Surrogate-model predictions for materials that may not exist:

When amorphous As33Te56Se11 is calculated with an ML model of a learned potential, the density ρ is 5.30 g/cm^3.
When amorphous As15Sb8Te63Se14 is calculated with an ML model of a learned potential, the density ρ is 5.55 g/cm^3.